P21/m NbSe3(10-2) on I41/amd SnSiO4(100) was studied in ML-r2SCAN+rVV10 with HSE06 band edges (remark: this method failed a lab check), where its n-type Schottky barrier equals 0.62 eV.
Within ML-r²SCAN, Np2GeP2S8O (P-1) is found to have an electronic part of the relative permittivity at the r²SCAN level of 5.62.
SrMn2Ga2GeO9 (P63/mmc) was studied in ML-r2SCAN and HSE06, where its ε_inf equals 3.86.
OAg10In2 (Fmmm) was studied in ML-r²SCAN, where its ωp equals 5.21 eV.
Within ML-r²SCAN, the SrLaI2O3N3 (11-1) surface (Pm) is found to have an E_vac − E_VBM of 5.86 eV.
Within ML-r²SCAN, DySc3N4 (P2/c) (remark: without LO-TO splitting) is found to have a highest Γ-point phonon frequency of 632 cm-1.
Within ML-r²SCAN, the Ti7Sb4Os2Ru6Pt (10-1) surface (P-1) is found to have a surface energy γ of 2.15 J/m².
monolayer MoSSe (Se side down) in contact with Ir(111) was studied in ML-r2SCAN+rVV10 with HSE06 band edges (remark: this method failed a lab check), where its n-type Schottky barrier equals 1.02 eV.
Ca2H3Cl (Fmm2) was studied in ML-HSE06, where its predicted band gap equals 3.66 eV.
Within ML-r²SCAN, ZrO2 with a crystalline Nb3Au metal gate, interfacial oxygen 4.5 nm⁻² (remark: a learned potential made the glass) is found to have an unrelaxed work of separation of 3.30 J/m².
Fr2Cs6Mn3Br20 (Fm-3m) was studied in ML-r2SCAN+U+rVV10, where its E_form equals -1.45 eV atom⁻¹.
Within ML-r2SCAN+rVV10, BaLaBi2S6 (P21/c) is found to have a mh* of 1.03 m_0.